Estimates from a network trained on simulations for possibly hypothetical materials.

ML-r2SCAN predicts that amorphous Al48Sr39Ta13 oxide (remark: a learned potential made the glass) has an estimated band gap E_g including band-tail states of 4.0 eV.

ML-r2SCAN gives Hf4NiB (space group P2/m) a bulk modulus B of 136 GPa.

ML-HSE06 + spin-orbit coupling gives the interface of Ga0.3125In0.6875P with Ga0.1875Al0.8125As on AlAs0.75P0.25(001) (remark: this method failed a lab check) a band offset VBM(In0.6875Ga0.3125P) − VBM(Al0.8125Ga0.1875As) of 0.1 eV.

ML-r2SCAN gives the (11-1) face of CaO2 (space group C2/m) a surface energy σ of 0.6 J/m^2.

ML-r²SCAN+U and HSE06 predicts that HfF3 (space group C2/c) has an ε_s of 8.

ML-r2SCAN gives the (0001) face of YF3 (space group P-3c1) a surface energy σ of 0.7 J/m^2.

an ML model of a learned potential predicts that amorphous Sr0.72Si0.28O1.28 has a mass density (ρ) of 4.0 g/cc.

ML-r²SCAN+rVV10 with HSE06 band edges gives a film of SrF2(111) [Fm-3m] on Ba3SiO5(112) [I4/mcm] a band offset VBM(SrF2) − VBM(Ba3SiO5) of -5.6 eV.

an ML model of a learned potential predicts that amorphous Si0.53Y0.47O1.765 has a mass density (ρ) of 3.7 g/cc.

ML-r²SCAN with HSE06 band edges gives Cd vacancy in CaCd2As2 (space group P-3m1) (remark: further charges may be stable) a (−/0) thermodynamic transition level above the valence band edge of 0.0 eV.

ML-PBEsol gives Ca8Np7H24 (space group Pm-3m) an estimated bandgap energy of 0.0 eV.

ML-r2SCAN gives HfCoPd2 (space group P4/mmm) a bulk modulus B of 186 GPa.

ML-r²SCAN+rVV10, quasi-harmonic to first order gives SbAu3SeS2 (space group R3c) a mean linear thermal expansion coefficient at 300 K from r2SCAN of 10 10⁻⁶/K.

ML-r2SCAN gives Ge2SiO6 (space group R-3) an electron band mass of 0.5 m_0.

ML-r2SCAN predicts that ZnAlSi (space group C2/m) has a formation energy from the elements of 0.1 eV per atom.

ML-r²SCAN+rVV10 predicts that BiSb3Te6 (space group Pmc21) has a modulus of rigidity of 14 GPa.

an ML model of the study of adsorption in HSE06 (starting from r²SCAN's structures) predicts that the (30-31) face of HfMg3Ga8H (space group P6/mmm) has a H adsorption energy (HSE06) of -0.1 eV.

ML-r2SCAN predicts that ZrC on c-BN(110) has an interfacial energy per unit area (γ_int) of 3.5 J/m^2.

ML-r2SCAN predicts that Al2YRhO6 (space group P21/c) has a bulk modulus B of 202 GPa.

ML-r²SCAN with HSE06 band edges gives Nb3Ga2 on SiGe(110) (remark: this method failed a lab check) a Schottky barrier to the conduction band of 0.5 eV.

ML-r2SCAN predicts that RuBe5 (space group F-43m) (remark: without LO-TO splitting) has a maximum zone-center phonon frequency (no LO-TO splitting) of 788 cm⁻¹.

ML-r²SCAN+rVV10 with HSE06 band edges gives monolayer PdSe2 on ZrC(100) (remark: this method failed a lab check) a Schottky barrier to the conduction band of 0.9 eV.

ML-DD-r²SCANH gives Li2BeBr4 (space group Pnma) an estimated bandgap energy of 8.0 eV.

ML-r2SCAN predicts that ErNbO4 (space group I4_1/a) has a clamped-ion dielectric permittivity ε(∞) of 4.5.